Estimates from a network trained on simulations

With ML-r²SCAN, we obtain for a SrCa2Zn4(105) slab (Immm) a surface formation energy of 0.7 J/m². Calculations on a Ta2Ga2ZnSi(001) slab (Amm2) with ML-r²SCAN yield a surface formation energy of 1.6 J/m². With ML-r²SCAN, we obtain for a Ti15VMo2C15(001) slab (I4mm) a surface formation energy of 1.7 J/m². Calculations on the (150) surface of Na2CuP (Cmcm) with ML-r²SCAN yield a surface formation energy of 0.5 J/m². Calculations on the (311) surface of TaWReMn (F-43m) with ML-r²SCAN yield a surface formation energy of 3.2 J/m². Calculations on a CdMoTe2(31-3) slab (C2/m) with ML-r²SCAN yield a surface formation energy of 0.2 J/m². With ML-r²SCAN, we obtain for an YPtPb(100) slab (F-43m) a surface formation energy of 1.1 J/m². Calculations on a TlNpO4(102) slab (P21/c) with ML-r²SCAN yield a surface formation energy of 0.3 J/m². Calculations on the (0001) surface of CaSc3Rh4 (R-3m) with ML-r²SCAN yield a surface formation energy of 1.5 J/m². Calculations on a (11-20)-oriented surface of BaSiO3 (barium metasilicate) (P63/m) with ML-r²SCAN+U+rVV10 yield a surface formation energy of 0.9 J/m². Calculations on a Be2AlCN(11-21) slab (P3m1) with ML-r²SCAN yield a surface formation energy of 1.9 J/m². Calculations on a Np3Tl3AgS4O3(100) slab (I4/mmm) with ML-r²SCAN yield a surface formation energy of 0.4 J/m². Calculations on the (01-12) surface of InReO3 (R3c) with ML-r²SCAN+rVV10 yield a surface formation energy of 1.2 J/m². With ML-r²SCAN+rVV10, we obtain for a MnSn15Te16(110) slab (Im-3m) a surface formation energy of 0.4 J/m². Calculations on a Hf2CuP2(31-1) slab (C2/m) with ML-r²SCAN yield a surface formation energy of 1.2 J/m². Calculations on a ScAuTa3Os5(10-17) slab (R3m) with ML-r²SCAN yield a surface formation energy of 2.5 J/m². Calculations on a MgAu2Zn2(001) slab (I4/mmm) with ML-r²SCAN yield a surface formation energy of 0.9 J/m². With ML-r²SCAN+rVV10, we obtain for a Li2Sn2Se3(20-1) slab (C2/m) a surface formation energy of 0.3 J/m². Calculations on a Na3Sc2USe6(111) slab (C2/m) with ML-r²SCAN+rVV10 yield a surface formation energy of 0.6 J/m². Calculations on a BeZn7Tl8P8S8(010) slab (P1) with ML-r²SCAN yield a surface formation energy of 0.4 J/m². Calculations on a ZrCu2Ni11Pd8(01-13) slab (P3m1) with ML-r²SCAN yield a surface formation energy of 1.8 J/m². Calculations on a TmRh3Au2(010) slab (Pmc21) with ML-r²SCAN yield a surface formation energy of 1.4 J/m². Calculations on an ordered Sr0.25Ca0.75Hf0.75Ti0.25O3(001) slab (P-1) with ML-r²SCAN yield a surface formation energy of 1.2 J/m². With ML-r²SCAN, we obtain for a ThMnGe2(150) slab (Cmcm) a surface formation energy of 1.0 J/m². With ML-r²SCAN, we obtain for a PaPb(112) slab (I41/amd) a surface formation energy of 1.0 J/m². Calculations on an ordered In0.2Al0.8Sb(152) slab (Imm2) with ML-r²SCAN yield a surface formation energy of 0.6 J/m². With ML-r²SCAN+rVV10, we obtain for a Na2ZnGeTe4(100) slab (P-1) a surface formation energy of 0.3 J/m². Calculations on a Ta5Mn4Ni(001) slab (P4/mmm) with ML-r²SCAN yield a surface formation energy of 2.9 J/m². Calculations on the (001) surface of TaRh9Si2 (P4/mmm) with ML-r²SCAN yield a surface formation energy of 2.3 J/m². With ML-GGA-PBEsol, we obtain for an Ag3In8Ge(120) slab (C2) a surface formation energy of 0.6 J/m². With ML-r²SCAN, we obtain for a Nb3Fe8Ir(11-20) slab (R3m) a surface formation energy of 2.7 J/m². With ML-r²SCAN, we obtain for the (0001) surface of Sn2Mo3O8 (R3m) a surface formation energy of 0.1 J/m².